Te₂O₃F₂ (P-1), H interstitial; ML-r2SCAN+rVV10 with HSE06 band edges (remark: further charges may be stable); (0/1+) thermodynamic transition level above the valence band edge: 3.43 eV